To the reader: each result here is what a machine-learned model estimates the named functional would give, not a calculation or measurement. Some random noise has been added.

Entry for the Mo_W substitutional defect paired with the F interstitial at nearest-neighbour distance in bulk 2H-WSe2: ML-HSE06 binding energy (energy released when two neutral defects form a neutral pair) = about 1.1 eV.
For a system consisting of the Ag-on-Ga substitution paired with an extra Na atom between lattice sites at nearest-neighbour distance in GaN, the ML-HSE06 neutral binding energy (referenced to the two isolated neutral defects, positive if pairing is favoured) is about 3.6 eV.
With ML-r2SCAN, the segregation energy (best interface site versus semiconductor bulk, negative values favour pile-up) for an interstitial C atom at the interface that Ge(111) forms with In (remark: an idealized interface) is -1.9 eV.
ML-HSE06 association energy (energy released on pairing, with all species neutral) for a pair of adjacent defects in β-Ga2O3 comprising Sr at a site normally held by Ga and the Zn-on-Ga substitution: 1.1 eV.
Turning to Pd(001) on YOF(0001) (rhombohedral oxyfluoride structure) with B at a dose of 4.0e14 cm^-2 between them (remark: not checked against measurements), the ML-r2SCAN impurity-modified work of separation amounts to about 0.4 J/m2.
Method: ML-r2SCAN; property: dopant segregation energy (best interface site relative to the semiconductor interior, negative if the interface is preferred); structure: a single Mo interstitial at the interface of Pb on Si(001) (remark: an idealized interface); value: -0.9 eV.
Within the ML-r2SCAN+rVV10 approximation, the work of separation after relaxation for the Cu(001)-on-B-ended TaB2(0001) (aluminium diboride structure) interface carrying Cl at a coverage of 0.65 ML (remark: this method has passed no lab check, and failed one on pairs that react) takes the value 0.7 J/m².
The short answer is that the ML-HSE06 capture energy (drop in energy on adding one neutral interstitial to the neutral cluster) for a single O interstitial attached to a cluster of three Sb substituted next to a vacancy in Ge is 0.9 eV.
ML-r2SCAN | Ni at an interstitial site at the Si(110) face beneath a layer of PtAl2 (remark: an idealized interface) | dopant segregation energy (positive if the dopant prefers the semiconductor interior to every interface site) | -1.0 eV
The interfacial segregation energy (energy at the preferred interface site, taking the semiconductor interior as zero) for Y5Si3 on Ge(001) with substitutional Sb at the interface (remark: an idealized interface), according to ML-r2SCAN, is -0.7 eV.
